Estimated by a model fitted to DFT

surrogate r2SCAN+rVV10 run on I41/a ZrGeO4(112) on Fm-3m ZrO2(111) finished: work of separation = 2.89 J/m²